Estimates from a network trained on simulations for materials that may not exist.

Calculations on W<sub>2</sub>AuC [P6<sub>3</sub>/mmc] with ML-DFT (PBEsol) yield a density of 17.9 g/cm³.
With ML-DFT (r2SCAN), we obtain for Ti<sub>3</sub>WN<sub>4</sub> [I-43m] a density of 8.15 g/cm³.